amorphous gallium-germanium-sulfur (11 at.% Ga, 21 at.% Ge and 68 at.% S) by ML-r²SCAN+D3 (remark: a learned potential made the glass) → per-atom formation energy -0.33 eV atom⁻¹
ordered Na0.5Li0.5YS2 (space group No. 74), temperature: 300 by ML-r²SCAN → r2SCAN-BTE orientationally averaged lattice thermal conductivity at 300 K in the isotopically pure limit 2.84 W/(m K)
SrF2 (110) with a Rh (111) overlayer by ML-r²SCAN+rVV10 with HSE06 band edges → n-type barrier height 4.37 eV
amorphous Zr36Bi34La17N13 oxide by ML-r²SCAN with HSE06's shift (remark: a learned potential made the glass; this method failed a lab check) → estimated Tauc band gap 3.57 eV
BaGeS3 (space group No. 140), vacant germanium site by ML-r²SCAN with HSE06 band edges (remark: further charges may be stable) → E(+1/0) - E_VBM 1.02 eV
La5AsSi3 (space group No. 189) by ML-r²SCAN → estimated E_gap 0.00 eV
ScZn on c-BN(001) by ML-r²SCAN with HSE06 band edges (remark: this method failed a lab check) → n-type barrier height 3.15 eV
ZnGa7 (space group I4/mmm) by ML-r²SCAN → plasma energy 9.91 eV
Cs2AsO3F (space group No. 62) by ML-r²SCAN → low-frequency dielectric constant 7.0
Mg9Ti3Al2Co (space group No. 31) by ML-r²SCAN → average linear thermal expansion coefficient at 300 K 14.6 ppm/°C
MgO (001) with a W (110) overlayer by ML-r²SCAN+rVV10 (remark: this method failed a lab check) → work of separation W_sep 0.91 J/m^2
La3Ta on amorphous Al2O3 by ML-r²SCAN (remark: a learned potential made the glass) → work per unit area to separate the interface without relaxation 3.13 J/m^2
Rb4Pt2BiAs (space group No. 38) by ML-r²SCAN+rVV10 → electron band mass 0.58 m_e
MnZn4RuO (space group P21/c), (001) surface by ML-r²SCAN → work function Φ 4.28 eV
bilayer Nb2Te6I by ML-r²SCAN+rVV10 (remark: this method failed a lab check) → ideal work of separation 0.309 J/m^2
ordered Hg0.25Zn0.75S (space group No. 215) by ML-r²SCAN+rVV10, without spin-orbit coupling, over all directions → electron band mass 0.182 m_e
Hf6Zn2Fe4Cu9Ni3 (space group No. 25), (100) face by ML-r²SCAN → work function Φ 4.36 eV
Sr0.5Ca0.5Zr0.5Ti0.5O3/K0.5Ag0.5Ta0.5Sb0.5O3 heterojunction, pseudomorphic on KTa0.75Nb0.25O3(001) by an ML model of a dielectric-dependent hybrid+SOC (remark: this method failed a lab check) → band offset CBM(K0.5Ag0.5Ta0.5Sb0.5O3) − CBM(Sr0.5Ca0.5Zr0.5Ti0.5O3) 0.04 eV
ZrPdPt4 (space group No. 63), neutral vacant platinum site, under platinum-rich conditions by ML-r²SCAN → formation enthalpy 1.27 eV
Ca3GeSe3S (space group No. 4), (001) face by an ML model of the study of adsorption in HSE06+D4 (starting from r²SCAN's structures) → ΔE_ads of S (HSE06-D4) 0.05 eV
LiFeCoSi (space group F-43m), (210) surface by ML-r²SCAN → E_surf 1.53 J/m^2
Ti4MoSb4 (space group No. 87) by ML-r²SCAN → plasma energy 2.13 eV
I4/mmm Ba2SnO4(001) on F-43m GaN(110) by ML-r²SCAN+rVV10 with HSE06 band edges → band offset VBM(Ba2SnO4) − VBM(GaN) -1.35 eV
Cs2GaBMoSe8 (space group No. 15) by ML-HSE → estimated E_gap 2.03 eV